amorphous Ta0.19Si0.55B0.26 by ML-r²SCAN (remark: a learned potential made the glass) => formation energy per atom 0.13 eV/atom
In$_2$O$_3$–Ta$_2$O$_5$ glass (85 mol% In$_2$O$_3$, 15 mol% Ta$_2$O$_5$) by ML-r2SCAN+rVV10 (remark: a learned potential made the glass) => formation energy per atom -2.04 eV/atom
amorphous Ge0.77Te0.2La0.03O1.985 by ML-r2SCAN+rVV10 (remark: a learned potential made the glass) => formation energy per atom -1.64 eV/atom
amorphous Ta47Si27Al26 oxide by ML-r2SCAN+rVV10 (remark: a learned potential made the glass) => formation energy per atom -3.03 eV/atom
amorphous Hf92W5Zn3 oxide by ML-r2SCAN+rVV10 (remark: a learned potential made the glass) => formation energy per atom -3.58 eV/atom
amorphous AlBaBOxNy (Al:Ba:B = 80:18:2, O:N = 51:49) by ML-r2SCAN+rVV10 (remark: a learned potential made the glass) => formation energy per atom -2.23 eV/atom
amorphous Lu0.31C0.58N0.11 (density 2.629 g/cm³) by ML-r2SCAN+rVV10 (remark: a learned potential made the glass) => formation energy per atom -0.47 eV/atom
amorphous ZrAlSiLaOxNy (Zr:Al:Si:La = 58:32:6:4, O:N = 95:5) by ML-r2SCAN+rVV10 (remark: a learned potential made the glass) => formation energy per atom -3.39 eV/atom